# ML estimates (not calculations)

At the ML-r2SCAN meta-GGA level, Mn$_{2}$Pd$_{5}$Sn (Cmmm, no. 65) shows an elastic constant (C33) of 211 GPa.
According to ML-r2SCAN meta-GGA, AlCu$_{2}$LuNi$_{2}$O$_{7}$ (Ima2, no. 46) has a hole mass (along c) of 1.6 m_e.
According to ML-r2SCAN meta-GGA, Mg8PSe3S4 (R-3m) has a rms Fermi velocity of 3.4 ×10⁵ m/s.
According to ML-r²SCAN+rVV10, CoIPSr (P4/nmm, no. 129) has a spin polarisation of current of 42 %.
At the ML-r2SCAN meta-GGA level, Al$_{5}$Ba$_{2}$H$_{25}$Sr$_{3}$ (C2, no. 5) shows a hole Frohlich coupling of 4.
According to ML-r²SCAN+rVV10 shifted to the HSE06 gap, MnO2 (P-3m1) has a refractive index at 589 nm (along c) of 2.4.
According to ML-r²SCAN + SOC, Cd$_{16}$Cl$_{7}$IP$_{24}$ (C2/c, no. 15) has a conduction spin splitting coefficient α of 0.000 eV Å.
According to ML-r2SCAN meta-GGA, HfLiO$_{2}$ (Pmmm, no. 47) has an absorption of a small sphere in water (400 to 700 nm) of 39 μm²/μm³.